Neural-network predictions for possibly hypothetical materials (not calculations):

Calculations on trigonal SrMg2P2 (P-3m1) with ML-DFT (r2SCAN) yield a high-frequency dielectric constant of 6.84.
Calculations on amorphous Fe0.41Co0.37P0.19Ta0.03 alloy with ML-DFT (r2SCAN) (remark: a learned potential made the glass; the modulus is about 15% above a fully relaxed glass's) yield a Young modulus of 159 GPa.
With an ML model of a dielectric-dependent hybrid + SOC, we obtain for β-Al0.25In0.25Ga1.5O3/β-Al1.25Ga0.75O3, coherently strained to (−201)-oriented β-AlIn0.25Ga0.75O3 (remark: this method failed a lab check) a CBM of β-Al1.25Ga0.75O3 relative to β-Al0.25In0.25Ga1.5O3 of 0.92 eV.
With an ML model of a dielectric-dependent hybrid + SOC, we obtain for β-Al0.5In0.5GaO3/β-Al0.75Ga1.25O3, coherently strained to (001)-oriented β-Ga2O3 (remark: this method failed a lab check) a CBM of β-Al0.75Ga1.25O3 relative to β-Al0.5In0.5GaO3 of 0.66 eV.
Calculations on 1L h-BN on a Sb(0001) electrode with ML-r²SCAN+rVV10 with HSE06 band edges (remark: this method failed a lab check) yield an n-SBH of 3.09 eV.
Calculations on monoclinic CaSi2O5 (C2/c) (at 300 K) with ML-DFT (r2SCAN) yield a lattice thermal conductivity without isotope scattering of 10.8 W m⁻¹ K⁻¹.
Calculations on MoRh3 on GaP(110) with ML-r²SCAN with HSE06 band edges (remark: this method failed a lab check) yield an n-SBH of 1.22 eV.
Calculations on a neutral Pt vacancy in Pt3Zr (Pm-3m) (Pt-rich) with ML-DFT-LDA yield a formation energy E_f of 1.79 eV.
With ML-DFT (r2SCAN), we obtain for orthorhombic ordered Ba0.75Ca0.25B2S3O13 (Pnma) (remark: without LO-TO splitting) a top zone-centre optical mode of 1445 cm⁻¹.
Calculations on a (0001)-oriented surface of rhombohedral La4Cs3F (R-3m) with ML-BEEF-vdW, on RPBE's structures yield an adsorption energy ΔE_H calculated with the BEEF-vdW functional of -0.49 eV.
With ML-r²SCAN+rVV10, we obtain for 1L MoS2 on a TaS2 electrode an unrelaxed work of adhesion of 0.32 J/m².
With ML-r²SCAN+rVV10 with HSE06 band edges, we obtain for Pnma Sr2Si(100) on Pnma Ca3SiO(110) a VBM of Sr2Si relative to Ca3SiO of -0.66 eV.
With ML-r²SCAN+rVV10, we obtain for a V_Te⁰ center in orthorhombic RbY2CuTeSe3 (Cmcm) (Te-rich) a formation energy E_f of 3.84 eV.
With ML-DFT (r2SCAN), we obtain for hexagonal BaAu3 (P6_3/mmc) an enthalpy of formation of -0.60 eV per atom.
Calculations on orthorhombic HoCr2V2Te8 (Imm2) with ML-hybrid DFT (HSE06) (remark: 4f levels left out) yield a predicted band-gap energy of 0.00 eV.
Calculations on the wurtzite-structured BeO(11−20)/NiAl(110) interface with ML-r²SCAN+rVV10 with HSE06 band edges yield an n-SBH of 4.97 eV.